Every entry in this file is a machine-learned estimate of what the listed functional would return, not a calculated or measured result. Some random noise has been added.

When an overlayer of Au(111) on Ti-ended aluminium diboride-type TiB2(0001) with Cl at 0.14 monolayer coverage at the buried interface (remark: this method has passed no lab check, and failed one on pairs that react) is treated with estimated r2SCAN+rVV10, the work of separation (relaxed, with the impurity staying on whichever surface gives the lower energy) is 3.48 J/m².
For the Fe(110)/Zr-ended ZrB2(0001) (aluminium diboride structure) interface after the addition of 3.8e14 F atoms per square centimetre (remark: not checked against measurements), estimated r2SCAN gives the work of separation after relaxation as 2.46 J/m2.
Note that the estimated r2SCAN+rVV10 relaxed work of separation for the Ir(111)-on-rutile-type TiO2(101) interface carrying Mn at an areal density of 12.0 nm^-2 (remark: this method failed a lab check: a work of adhesion's change between two substrates) is 2.69 J/m2.
The separation energy per unit area (after relaxation, impurity kept on the side that minimizes the energy) obtained with estimated r2SCAN+rVV10 for an interface holding a sheet density of 7.4e14 Si atoms per cm² between Cu(111) and SnO2(101) (rutile structure) (remark: this method failed a lab check: a work of adhesion's change between two substrates) is about 2.4 J/m².
For rutile-type TiO2(110) covered first with Ti at 3/4 monolayer coverage and then with Pd(001) (remark: this method failed a lab check: a work of adhesion's change between two substrates), the relaxed interfacial work of separation at the estimated r2SCAN+rVV10 level of theory is 3.76 J/m².
If estimated r2SCAN is used for the Rh(111)/PtSi(011) (MnP structure) interface after the addition of 12.2 atoms of H per square nanometre (remark: not checked against measurements), the resulting interfacial work of separation is about 1.7 J/m2.
At the estimated r2SCAN+rVV10 level, the relaxed adhesion energy (work per area to split the interface, minimized over which surface keeps the impurity) for the interface between Be(0001) and Ti-ended TiB2(0001) (aluminium diboride structure) containing Cl at 6.3 atoms per nm² (remark: this method has passed no lab check, and failed one on pairs that react) is 0.7 J/m².
Our estimated r2SCAN estimate of the work of separation for NiAl(110) on CoSi2(111) (fluorite structure) with O impurities at 5.1e14 cm⁻² where the two meet (remark: not checked against measurements) is about 1.55 J/m2.
Estimated r2SCAN+rVV10 predicts the film-substrate work of separation (including relaxation, with the impurity remaining on the surface where it is more stable) for Pd(001) in contact with rutile-type RuO2(110) across an interface containing 1.2e15 Zr atoms per square centimetre (remark: this method has passed no lab check, and failed one on pairs that react) to be 5.2 J/m².
For the relaxed adhesion energy (work per area to split the interface, minimized over which surface keeps the impurity) of Al(111) bonded to CrB-type TaB(101) with N at a dose of 4.2e14 cm^-2 in between (remark: this method has passed no lab check, and failed one on pairs that react), estimated r2SCAN+rVV10 yields about 2.73 J/m².
Using estimated r2SCAN, we find that the work of separation (relaxed separated slabs minus the joined interface, per unit area, with the impurity on its preferred side) for TiAl(101) on baddeleyite-type HfO2(-111) with an amount of H equivalent to 0.25 ML between them (remark: not checked against measurements) is about 1.1 J/m2.
Within estimated r2SCAN, the impurity-modified work of separation for an interface holding an amount of O equivalent to 0.67 ML between Sn(100) and B-ended aluminium diboride-type ScB2(0001) (remark: not checked against measurements) comes to 0.4 J/m².
